| Formula | Symmetry | Theory | Predicted band gap [eV] |
|---|---|---|---|
| ZnGa₂S₄ | P2₁, monoclinic | ML-DD-r²SCANH with spin-orbit coupling | 4.08 |
| CaY2Se4 | I422 | ML-HSE06 | 2.16 |
| ZnIrRhS4 | Fd-3m | ML-DD-r²SCANH with spin-orbit coupling | 1.72 |
| BiCuTiO₄ | Aem2, orthorhombic | ML-HSE06 | 2.29 |
| KCuZrSe2S | Cmcm | ML-HSE06 | 1.04 |
| Sr3Al2N4 | Pnnm | ML-HSE06 | 2.75 |
| P₂MnO₄ | P4₃22, tetragonal | ML-HSE06 | 4.56 |
| CaZn₂Cu₇Se₉ | I4₁/acd, tetragonal | ML-HSE06 | 0.00 |
| Mg₂VWO₆ | P2₁/c, monoclinic | ML-HSE06 | 1.18 |
| RbGeH | P2₁/m, monoclinic | ML-HSE06 | 1.08 |
| C₁₆H₂₀N₂O₈ | P222₁, orthorhombic | ML-DD-RSH-CAM with spin-orbit coupling | 6.58 |
| BiCd7S16 | R-3 | ML-HSE06 | 0.00 |
| La₆TaSn₃Te₄S₄ | P4/nmm, tetragonal | ML-HSE06 | 0.00 |
| Ca₃Al₂SbPd₃O₁₅ | Pmm2, orthorhombic | ML-HSE06 | 0.00 |
| Ba₂CuZnO₂Se₂ | P3m1, trigonal | ML-HSE06 | 0.00 |
| LiCd₂InTe₄ | I-42m, tetragonal | ML-DD-RSH-CAM with spin-orbit coupling | 2.09 |